- Mg2SeS (P4/mmm): ML-r2SCAN+rVV10 estimated band gap 2.72 eV
- M'-type GdTaO₄(010)/rhombohedral BaTiO₃(11-20), coincidence cell 2: ML-r2SCAN+rVV10 with HSE06 band edges (remark: 4f levels left out) valence offset (film less substrate) -0.54 eV
- tetragonal Ba₃O₁₈PV₃Zn₉ (I-4m2, no. 119): ML-DD-r2SCANH with spin-orbit coupling estimated band gap 4.60 eV
- Cs2KZnF6 (Fm-3m): ML-DFT-r2SCAN (remark: without LO-TO splitting) highest zone-center phonon frequency 451 cm⁻¹
- LaIrGa2 (P21/m): ML-DFT-r2SCAN resistivity at 300 K 55 μΩ cm
- Ta3Pd5 (Cmmm): ML-DFT-r2SCAN mean linear thermal expansion at 300 K 9.2 ppm/K
- BP(110)–Rh₂Sn interface: ML-r2SCAN with HSE06 band edges (remark: this method failed a lab check) electron barrier 1.34 eV
- a-Ta₂₆Ge₃₀Se₄₄: ML-DFT-r2SCAN (remark: a learned potential made the glass) static dielectric constant 18.1